# Estimates from a network trained on simulations for real and hypothetical materials

| Formula | Space group | Method | Electronic permittivity |
|---|---|---|---|
| Al2AsPSe2O9 | P-3c1 | ML-r2SCAN+U and HSE06 | 3.0 |
| Li3ThCu6NiP3S14 | P-1 | ML-hybrid DFT (HSE06) | 6.1 |